# Machine-learning estimates for possibly hypothetical materials (not first-principles results)

When β-Al1.25In0.25Ga0.5O3/β-Al0.75Ga1.25O3 on β-AlIn0.25Ga0.75O3(−201) is calculated with an ML model of a dielectric-dependent hybrid + SOC (remark: this method failed a lab check), the band offset VBM(β-Al1.25In0.25Ga0.5O3) − VBM(β-Al0.75Ga1.25O3) is 0.0 eV.
When Pm-3m VTc(110) on I4/mcm BaTe2(112) is calculated with ML-r²SCAN+rVV10 (remark: this method failed a lab check), the interface separation energy is 2.2 J/m².
We ran ML-r²SCAN+rVV10 with HSE06 band edges on rhombohedral barium titanate (11-20)/cubic Mg3NF3 (100) and found that its band offset VBM(BaTiO3) − VBM(Mg3NF3) is -1.6 eV.
When the (103) surface of Y12CoCuRh4 (space group I4/mmm) is calculated with ML-RPBE, the ΔE_H (RPBE) is -0.8 eV.